Calculated results with some random noise added

Task: estimate the approximate HSE06 result for N on O's site next to P on Si's site in HfSiO4 (space group I41/amd).
Answer: binding energy of the complex (neutral defects, isolated defects minus complex) 4.96 eV